Machine-learning estimates, not calculations

{"compound": "wurtzite ZnO", "system": "single F atom replacing O adjacent to substitutional Sr on the Zn site", "method": "surrogate HSE06", "E_B (neutral) [eV]": 0.28}
{"compound": "InGaZnO4", "space_group": "P2/m", "system": "vacancy of In next to a vacancy of Zn, an ordered alloy", "method": "ML-estimated HSE06", "binding energy of the complex formed via v_In(-2) + v_Zn(-2) → v_In–v_Zn(-4) [eV]": -0.73}
{"compound": "α-quartz SiO2", "system": "Zn on Si's site next to interstitial C", "method": "estimated HSE06", "binding energy when E_F lies at the conduction band's bottom [eV]": -1.88}
{"compound": "ZrSiO4", "space_group": "I41/amd", "system": "Si_O-V_Si pair", "method": "ML-estimated HSE06", "binding energy of the +4 complex [eV]": 8.86}